amorphous 36.6Ga$_2$O$_3$–26La$_2$O$_3$–37.4HfO$_2$ (mol%)
functional: ML-r2SCAN+rVV10
remark: a learned potential made the glass
Young's modulus: 100 GPa

Fe$_{13}$Y$_3$B$_2$(10$\bar{1}$1) slab (P6/mmm, no. 191)
functional: ML-r2SCAN
work function: 3.67 eV

CuAuCa$_4$(100) slab (F$\bar{4}$3m, no. 216)
functional: ML-r2SCAN
surface energy: 0.62 J/m²

La$_3$Ru (I4/mmm, no. 139)
functional: ML-r2SCAN
plasma frequency: 3.29 eV

Ba2Ag2VF12 (P-1)
functional: ML-r2SCAN+U
hole mass: 11.3 m_e

amorphous Hf86Y8Bi6 oxynitride with 24% N
functional: ML-r2SCAN+rVV10
remark: a learned potential made the glass
Young's modulus: 148 GPa

Pb$_2$SbI (R$\bar{3}$m, no. 166), zinc interstitial
functional: an ML model of the study of a defect (r2SCAN+rVV10, against HSE06's band edges)
remark: further charges may be stable
defect's formation energy in mid-gap, under the growth that favours it: 1.70 eV

zinc telluride (F$\bar{4}$3m, no. 216), chlorine replacing tellurium
functional: ML-r2SCAN+rVV10 with HSE06 band edges
remark: further charges may be stable
transition level above valence band (+1/0): 2.04 eV

In2Bi(OH)3 in bilayer form
functional: ML-r2SCAN+rVV10
remark: this method failed a lab check
work of separation: 0.478 J/m²

Mo$_4$ScB$_6$(021) slab (Cmmm, no. 65)
functional: ML-r2SCAN
work function: 4.24 eV

In$_3$Tl$_3$Se$_2$Te$_4$(001) slab (C2/m, no. 12)
functional: ML-r2SCAN
ionization energy: 4.30 eV

InRe7BiTe2IrPt4 (P-6m2), (11-23) surface
functional: an ML model of the study of adsorption in HSE06+D4 (starting from r2SCAN's structures)
adsorption energy of O by HSE06+D4: 0.28 eV

TlLa (P$\bar{3}$, no. 147)
functional: ML-r2SCAN
shear modulus: 18.6 GPa

monolayer Bi$_2$Se$_3$/As(01$\bar{1}$2) interface
functional: ML-r2SCAN+rVV10 with HSE06 band edges
remark: this method failed a lab check
electron barrier: -0.67 eV

amorphous 76.8SnO$_2$–11.6SiO$_2$–5.3Ga$_2$O$_3$–6.3ZnO (mol%)
functional: ML-r2SCAN+rVV10
remark: a learned potential made the glass
Young's modulus: 118 GPa

Ag (Fm-3m), dilute Ge solute
functional: ML-r2SCAN
heat of solution from its element: 0.46 eV